Estimates, from a fitted model

Columns: ML-estimated average atomic volume [Å³]; ML-estimated energy of formation [eV/at.]
BiSi = 28 0.04
Li2CoSnSe4 = 24 -0.78
Rb2Cu3Sn5O14 = 13.3 -1.7
PrCoSn = 22 -0.55
Ba2Ni2HF7 = 13.7 -2.9
Tm2Cu4Ag3Br13 = 27 -1.1
Sr2FeO2Ag2Se2 = 18.4 -1.6
KSr7Si3O12F3 = 14.6 -3.4
NiSe0.8S0.2 = 15.4 -0.40
P2Mo3C15O15 = 16.9 -0.80
Ca2Al5H18Br3O17 = 10.8 -1.9
Na10Pd3Se2S6 = 22 -1.1
La2EuCoO6 = 13.1 -3.1
Na2Ce2TiGeC2O12 = 12.2 -2.6
KHoTe2O12 = 16.6 -1.2
Rb2KIn0.98Ti0.02F6 = 18.8 -3.0